Learned estimates of DFT results.

amorphous Lu39C61 at 2.449 g/cm³ by ML-r2SCAN meta-GGA (remark: a learned potential made the glass) → low-frequency dielectric constant 16
Pd₃Mo₂Cu₉Nb₂ in Immm by ML-r2SCAN meta-GGA → room-temperature resistivity 27 micro-ohm cm
CuSrLiO₂ in P1̄, Cu_Sr, in the growth that favours it most by ML-r2SCAN+rVV10 with HSE06 band edges (remark: further charges may be stable) → defect formation energy at mid-gap 0.9 eV
a-SiO₂/a-HfO₂ (oxide layer: 50% Gd + 50% Ho) by ML-r2SCAN meta-GGA (remark: a learned potential made the glass; this method failed a lab check; the HfO2 is largely crystalline) → ΔV_T -0.39 V
Al₃Ta₄Ti in I4/mcm by ML-r2SCAN meta-GGA (remark: without LO-TO splitting) → highest Γ-point phonon frequency 417 1/cm
NpRb₂Br₄Cl₂ in C2/m by ML-r2SCAN+rVV10 → m_h* 7 m0
Ru (0001) contact to monolayer TiS₃ by ML-r2SCAN+rVV10 with HSE06 band edges (remark: this method failed a lab check) → electron injection barrier 0.1 eV
TlPd₆NiH₂ in P4/mmm by ML-r2SCAN meta-GGA → modulus of elasticity in shear 50 GPa
Cr2Rh9Nb in P4/mmm by ML-r2SCAN meta-GGA → formation energy per atom -0.3 eV/atom
Sb on ZnTe(001) by ML-r2SCAN meta-GGA → interfacial energy 0.6 J m-2
amorphous As60Se33Ga7 oxide by ML-r2SCAN+rVV10 (remark: a learned potential made the glass) → volumetric mass density 4.2 g/cc
a-Al₀.₄₂Y₀.₃₄Ga₀.₂₄O₁.₅ by an ML model of a learned potential → volumetric mass density 4.1 g/cc
Mg₃SeS₂ in C2 by ML-r2SCAN meta-GGA → electronic part of the relative permittivity at the r²SCAN level 3.9
CuCo₂Y₆ in Immm by ML-r2SCAN meta-GGA → B_0 54 GPa
Zn2HfSnW2O12 in P21212, Fe on Zn's site by ML-r2SCAN with HSE06 band edges (remark: further charges may be stable) → E(-/0) - E_VBM 4.2 eV
CoAg2Zn5 in I4/mmm by ML-r2SCAN meta-GGA → modulus of elasticity in shear 41 GPa
Fe₂NaKCl₈ in C2/m by ML-HSE06 hybrid DFT → estimated band gap 3.7 eV
Al₇P₂S₂ in Imm2 by ML-r2SCAN meta-GGA → unscreened plasma frequency 3.5 eV
Tb3NbO7 in R-3m by ML-r2SCAN meta-GGA → directionally averaged lattice thermal conductivity κ_l at 300 K for a monoisotopic composition (Peierls–Boltzmann equation, r2SCAN) 2.3 W/m-K
SnCa₃O in Pm3̄m, Fᵢ by an ML model of the study of a defect (r2SCAN, against HSE06's band edges) (remark: further charges may be stable) → formation energy of the defect with the Fermi level at mid-gap, under growth conditions that favour it 1.7 eV
Ga₂Zn₂CuLiSi₆S₆(100) surface in C2/m by ML-r2SCAN+rVV10 → ionization energy 4.2 eV
IrCuGeS₄ in Imma, at 300 K by ML-r2SCAN meta-GGA → k_L (no isotope scattering) 12 W/m-K
Al₅IrZr in P4/mmm by ML-r2SCAN meta-GGA → estimated band gap 0.0 eV
Cu₃Au (111)–baddeleyite-type ZrO₂ (1̄11) interface by ML-r2SCAN+rVV10 with HSE06 band edges → electron injection barrier 1.6 eV
Lu2S6O21 in P1 by ML-r2SCAN meta-GGA → formation energy per atom -1.8 eV/atom
Li2Ti6O7 in R-3m by ML-DFT (PBEsol) → room-temperature resistivity 70 micro-ohm cm
ZnCu₂SiTeS₃ in Cm, Al_Zn, in the growth that favours it most by ML-r2SCAN with HSE06 band edges (remark: further charges may be stable) → defect formation energy at mid-gap 1.0 eV
La2RhSi in Amm2 by ML-r2SCAN+rVV10 → B_0 68 GPa
Cu3Ga2B2 in Cmmm by ML-r2SCAN meta-GGA → room-temperature resistivity 13 micro-ohm cm
FeNa₂C₄O₄ in P1 by ML-r2SCAN meta-GGA → m_h* 22 m0
a-P₃S₅₈Se₃₉ by ML-r2SCAN+rVV10 (remark: a learned potential made the glass) → ΔE_form 0.1 eV/atom
amorphous Zn71W17Sn12 oxide by ML-r2SCAN meta-GGA (remark: a learned potential made the glass) → low-frequency dielectric constant 15